compound & symmetry & system & method & result \\
\hline
ScAl7Ta16O48 & Fmmm & 300 K & ML-r2SCAN meta-GGA & lattice thermal conductivity κ_pure of isotopically pure material 9.0 W m-1 K-1 \\
Hf4O5N2 & I4cm & - & ML-r2SCAN meta-GGA & average lattice thermal conductivity κL at 300 K without isotope scattering (Boltzmann transport equation, r2SCAN) 6.9 W m-1 K-1 \\
Cs2ScCuP2 & P-4m2 & 300 K & ML-r2SCAN meta-GGA & lattice thermal conductivity κ_pure of isotopically pure material 1.72 W m-1 K-1 \\
double perovskite Ca2GaTaO6 & - & 300 K & ML-r2SCAN meta-GGA & lattice thermal conductivity κ_pure of isotopically pure material 5.9 W m-1 K-1 \\